# Learned estimates of DFT results for possibly hypothetical materials

Compound, Symmetry, Functional, m_h [m_e]
Mn3Hf2V(PO4)6, "P1, triclinic", ML-r2SCAN+U, 23
lithium pyrosilicate, "P-42_1m, tetragonal", ML-r²SCAN, 7
ordered Cd0.4Zn0.6F2, "P6_3mc, hexagonal", ML-r²SCAN, 8
SrNiO2, "C2/m, monoclinic", ML-r2SCAN+U, 2.2
RbSr2Li2TeBr5, "P1, triclinic", ML-r2SCAN+rVV10, 2.7
NbIrS4, "Pmn2_1, orthorhombic", ML-r2SCAN+rVV10, 1.8
C6H38B2ZnN18, "R-3, rhombohedral", ML-r2SCAN+rVV10, 9
Na2CdZrO4, "P2/m, monoclinic", ML-r²SCAN, 1.9